These notes report only estimates from a machine-learned model of what the named methods would give, not calculations or measurements. Some random noise has been added.

Next is B occupying one Ge site at the plane of contact between CaSi (CrB type) and Ge(110) (remark: an idealized interface), where ML-predicted r2SCAN puts the solute segregation energy (energy with the dopant at its preferred interface site less that with it in the semiconductor) at about -0.22 eV.
Density functional theory with ML-predicted r2SCAN puts the segregation energy (minimum dopant energy over interface sites minus its energy within the semiconductor) for a single B atom replacing Si placed at the Ni2Ge-on-Si(110) interface (remark: an idealized interface) at about -0.1 eV.
In the case of a single Sc interstitial at the HfGe2/Ge(001) interface (remark: an idealized interface), the interface segregation energy from ML-predicted r2SCAN is -2.57 eV.
For the segregation energy (final minus initial energy as the dopant leaves the semiconductor interior for the best interface site) for an extra Mn atom between lattice sites at the interface of Si(110) with an overlayer of ErSi (remark: an idealized interface), the ML-predicted r2SCAN value is -1.8 eV.
In the ML-predicted r2SCAN description of substitutional S on the Si site at the interface of SiGe(110) with an overlayer of ErZn12 (remark: an idealized interface), the best-site segregation energy is about -2.68 eV.
Note on interstitial Mn located at the Si3Ge(001)/amorphous Ta0.8B0.2O2.3 boundary (remark: an idealized interface; a learned potential made the glass): best-site segregation energy (interface minus semiconductor interior) with ML-predicted r2SCAN is -0.2 eV.
Result for Zn at a site normally held by Si at the interface between amorphous HfTiO4 and Si(001) (remark: an idealized interface; a learned potential made the glass), ML-predicted r2SCAN level, solute segregation energy (energy with the dopant at its preferred interface site less that with it in the semiconductor): 0.2 eV.
